Estimates, from a fitted model

compound | ML-estimated coefficient of thermal conductivity [W/m·K]
SrSn2 is 2.18
CuSe3 is 2.15
CuF is 2.26
YbMg2P2 is 4.12
SrNaP is 2.47
Cu0.6Ag0.4I is 0.496
NaP4NO6 is 2.46
TlTe2Al is 0.61
Sc0.6Yb1.4Si2O7 is 3.93
Ho1.92Ni0.08O3 is 5.9
Ca4SeCl6O4 is 1.37
Ga5Sm3As2S17 is 0.92
Rb3In2Br9 is 0.487
Lu2Te is 8.9
Mg3C2O5 is 7.3
NbFeAs2O is 3.38
SiH9C4O2 is 2.46
Mg3Al2Ge3O12 is 4.30
EuAg0.9Tl0.1PSe4 is 0.79
Cr0.3Mo5.7Se8Tl is 1.28
LaKTeO is 2.47
Nb2.85Ta0.15Al is 11.4
Ag6MnCs3Br11 is 0.211
MnCa2Se4 is 1.05